Within ML-HSE06 + SOC, the junction between In0.625Al0.375As0.5625P0.4375 and In0.3125Al0.4375Ga0.25As on a (001) InP substrate is found to have an estimated Eg(In0.3125Al0.4375Ga0.25As) of 1.3 eV.

the junction between Ge0.8125Si0.1875 and Sn0.125Ge0.875 on a (001) Si0.03Ge0.97 substrate was studied in ML-HSE06 + SOC, where its estimated Eg(Ge0.875Sn0.125) equals 0.32 eV.